MnAl2's ML-estimated hardness is 456 HV.
The ML-estimated volume per atom of ZrSiAg<sub>2</sub> (space group Fm-3m) takes the value 18.27 Å³.
the Mn-Pt-Au compound Mn<sub>3</sub>Pt<sub>0.16</sub>Au<sub>3.84</sub> is associated with an ML-estimated Young's modulus of 55 GPa.
SrP5 is characterized by a room-temperature ML-estimated Debye temperature of 271 kelvin.
cesium aluminum selenide (CsAlSe<sub>2</sub>) | ML-estimated band gap | 4.4 eV
LaMg8Mn4 has a room-temperature ML-estimated Debye temperature θ_D of 362 kelvin.
gadolinium fluoride (Gd<sub>2</sub>F<sub>3</sub>) datasheet
ML-estimated Debye temperature (typ.): 291 kelvin
the La-Ce-Ni compound La<sub>26</sub>Ce<sub>9</sub>Ni<sub>8</sub>'s room-temperature ML-estimated melting temperature T_m is 858 kelvin.
material=potassium selenide (KSe) [I4/mcm], property=ML-estimated total thermal conductivity, value=0.0119 W/(cm K)
The ML-estimated formation enthalpy of RbBrCl<sub>4</sub> is -0.64 eV atom⁻¹.
The ML-estimated elastic stiffness constant C12 of tantalum boride (TaB<sub>12</sub>) is 157 GPa at ambient temperature.
Note that the room-temperature ML-estimated elastic constant c11 of the W-Ti-Co compound WTiCo is 407 GPa.